Estimates from a network trained on simulations for possibly hypothetical materials

Si₁₉.₉La₁₅.₉Y₄O₄₀.₉N₁₉.₂ glass / ML-DFT-r2SCAN (remark: a learned potential made the glass) / formation energy: -2.72 eV atom⁻¹